| formula | symmetry | system | functional | γ_surf [J m⁻²] |
|---|---|---|---|---|
| Co3SiV2 | P6_3/mmc | (0001) slab | ML-DFT-r2SCAN | 2.52 |
| Ag5Hf3 | P4/mmm | (001) slab | ML-DFT-r2SCAN | 1.26 |